Al₂GaGe₆O₁₂ (space group P4̄, tetragonal); ML-r²SCAN; predicted band gap: 0.08 eV
TiIr–AlN(0001̄) interface; ML-r²SCAN; interface energy: 1.96 J/m²
BaMg3O4 (space group P4/nmm); ML-HSE; electronic part of the relative permittivity (εel): 3.29
InₓGa₁₋ₓP (x = 0.5)/CdₓMg₁₋ₓSe (x = 0.875) heterostructure grown on ZnTe(001); ML-HSE06+SOC (remark: this method failed a lab check); VBM of In₀.₅Ga₀.₅P relative to Cd₀.₈₇₅Mg₀.₁₂₅Se: 0.72 eV
MgCd₇Se₆S₂ (space group P1, triclinic), migration of the magnesium interstitial, ion charge: 2, path: the easiest; ML-r2SCAN+rVV10 on a learned potential's paths; migration barrier: 0.81 eV
La-Cu-In compound LaCu₄In₂ (space group I4/mmm, tetragonal), (001) face; ML-r²SCAN; WF: 3.89 eV
non-crystalline TiCNH (atomic ratio Ti:C:N:H = 11:15:12:62, 2.296 g/cc); ML-r²SCAN (remark: a learned potential made the glass); static relative permittivity εr: 9.9
amorphous Hf48Sc26Al17La9 oxide; ML-r2SCAN with HSE06's shift (remark: a learned potential made the glass; this method failed a lab check); predicted Tauc band gap: 5.57 eV
CaHfO₃/YScO₃ heterostructure grown on BaSnO₃(001); an ML model of a dielectric-dependent hybrid+SOC (remark: this method failed a lab check); CBM of YScO₃ relative to CaHfO₃: 0.17 eV
Sr₂Si₅N₈ (space group Pmn2₁, orthorhombic), nitrogen antisite on the silicon site (NSi); ML-DD-RSH-CAM (remark: further charges may be stable); acceptor level (−/0) above Ev: 3.27 eV
Hg0.375Cd0.625Se0.5625Te0.4375/Hg0.3125Zn0.375Cd0.3125Te on CdTe(001); ML-HSE06+SOC (remark: this method failed a lab check); VBM of Hg₀.₃₇₅Cd₀.₆₂₅Se₀.₅₆₂₅Te₀.₄₃₇₅ relative to Hg₀.₃₁₂₅Zn₀.₃₇₅Cd₀.₃₁₂₅Te: -0.19 eV
crystalline Mo3ZrC4 on amorphous Al2O3; ML-r²SCAN (remark: a learned potential made the glass; this method failed a lab check); effective work function: 4.04 eV
lanthanum magnesium scandium oxide (LaMg₂ScO₅) (space group P2₁/c, monoclinic); ML-r²SCAN; static dielectric constant: 23.8
Sr₅Si₉GeAu₂₁ (space group P2/m, monoclinic); ML-r²SCAN; shear modulus G: 27.6 GPa
cesium gadolinium selenide (CsGdSe₂) (space group R3̄m, rhombohedral); ML-r2SCAN+rVV10 (remark: without LO-TO splitting); highest-frequency Γ mode without LO–TO splitting: 177 1/cm
Pt₃Sn–ZnO(101̄0) interface; ML-r²SCAN; interface energy: 1.05 J/m²